cubic Ir (Fm-3m, #225), dilute limit of Zr doping by ML-r2SCAN → E_sol relative to the pure solute element -2.32 eV
glassy Sc₂O₃-SiO₂-TiO₂ (34.2 mol% Sc₂O₃ and 24.2 mol% TiO₂, balance SiO₂) by ML-r2SCAN (remark: a learned potential made the glass) → formation energy E_f -3.29 eV per atom
orthorhombic YSc₂Te (Pnma, #62), (210) surface by ML-r2SCAN → surface formation energy 0.98 J m⁻²
tetragonal Ca₂CoCu₃Ge₄ (P-4m2, #115) by ML-r2SCAN → Drude plasma energy ħΩ_p 4.01 eV
triclinic Y₃Fe₄Ga₂ (P-1, #2) by ML-r2SCAN → E_form -0.23 eV per atom
Mg3Zn3Si2 (R3c), (01-15) surface by ML-r2SCAN → r²SCAN adsorption energy of H -0.26 eV
rhombohedral Rh₅Ir₃O₁₂ (R3, #146) by ML-r2SCAN → E_form -0.79 eV per atom
a-Al₂O₃ with a Pb₃Ti metal gate by ML-r2SCAN (remark: a learned potential made the glass) → work of separation W_sep without relaxation 0.43 J m⁻²